Output of a DFT surrogate for real and hypothetical materials:

## β-Al1.5Ga0.5O3/β-In0.5Ga1.5O3 on β-Al0.5Ga1.5O3(001)
an ML model of a dielectric-dependent hybrid with spin–orbit coupling results
remark: this method failed a lab check
VBO (β-Al1.5Ga0.5O3 − β-In0.5Ga1.5O3): -0.48 eV